Surrogate-model predictions

| Crystal | Space group | Case | Functional | Result |
|---|---|---|---|---|
| B3 AlAs | - | one Cl atom in an interstitial position next to substitutional Na on the Al site | ML-predicted HSE06 | binding energy of the -1 complex 1.32 eV |
| wurtzite BeO | - | N_O-Be_i complex | ML-predicted HSE06 | stabilization energy of the pair in N_O(-1) + Be_i(0) → N_O–Be_i(-1) 0.72 eV |
| diamond cubic Si | Fd-3m | chromium atom at an interstitial site beside an arsenic atom occupying a silicon site | ML-HSE06 | binding energy associated with As_Si(+1) + Cr_i(0) + e⁻ → As_Si–Cr_i(0) 0.16 eV |
| monoclinic HfO2 | P21/c | extra, interstitial C atom beside Ta at a Hf site | ML-HSE06 | association energy for Ta_Hf(+1) + C_i(-2) → Ta_Hf–C_i(-1) 1.18 eV |
| diamond-cubic Ge | - | interstitial K next to interstitial Li | ML-HSE06 | binding energy (positive if they attract) (between neutral defects) -0.16 eV |
| rutile GeO2 | - | nearest-neighbor pair of silicon on the oxygen site and scandium in place of one germanium atom | ML-HSE06 | binding energy (positive if they attract) (Sc_Ge(-1) + Si_O(+2) → Sc_Ge–Si_O(+1)) 1.31 eV |
| θ-Al2O3 | C2/m | one F atom in place of a host O atom with Ca substituting for Al as its nearest neighbour | ML-predicted HSE06 | defect-pair binding energy for Ca_Al(-1) + F_O(+1) → Ca_Al–F_O(0) 1.2 eV |
| anatase (TiO2) | - | nearest-neighbor pair of interstitial C and a Si atom occupying an O site | surrogate HSE06 | binding energy, neutral complex from neutral partners 2.25 eV |
| baddeleyite (ZrO2) | - | Fe occupying one Zr site and N substituting for O on neighbouring sites | estimated HSE06 | binding energy of the +2 complex 1.96 eV |
| HfZrO4 | Pc | C on O's site next to Zn on Hf's site, an ordered alloy | ML-predicted HSE06 | stabilization energy of the pair in C_O(+6) + Zn_Hf(-1) → C_O–Zn_Hf(+5) 2.86 eV |
| 4H-SiC | - | scandium incorporated on the carbon sublattice adjacent to vanadium incorporated on the silicon sublattice | ML-HSE06 | pair binding energy (Sc_C^-1 + vanadium_Si^-1 → (Sc_C-vanadium_Si)^-2, positive if bound) 0 eV |
| β-Si3N4 | - | Nb on Si's site next to Sr on Si's site | ML-predicted HSE06 | neutral-state association energy 2.86 eV |